Estimates, from a fitted model

# ML-estimated polycrystalline bulk modulus [gigapascals]
BiRuO4 is 131
Sm2Se2O is 82
Sr4W3SO16 is 70
hexagonal iron monoantimonide (P63/mmc, No. 194) is 81
SrNaCl3 is 26.5
Sn0.82V0.18O2 is 206
RbYO2 is 86
cubic Nd0.17Pr0.68Fe4Sb12 (Im-3, No. 204) is 88
MoFe2O5 is 95
AlH2 is 22.4
Ga50Ni2 is 69
Sm1.94Eu0.06O3 is 142
FeNO4 is 40.5
Sr2MgCu2(BiO4)2 is 75
Bi3La5 is 54
AlFO4Te is 91
cubic YSn12Os4 (Im-3, No. 204) is 106
Sr0.1515Ca0.8585Ga0.01Sn1.01Si0.98O5 is 116
Al2Mo5P is 229
MnAl2PbS5 is 38.8
vanadium monohydride is 163
ZrN0.376P0.564 is 168
LuCrCd2Ge2O9 is 149
CaHf4Mg3O12 is 176
Ca3ZnSO6 is 87
Sn5S4O is 33.5
Zr6Cl5 is 58
B0.67C0.4N0.6 is 357
SiP2N7 is 98
Cs3HoCl6 is 16.2
Li0.08Ni0.96Cu0.05O2 is 90
potassium tribromide is 9.4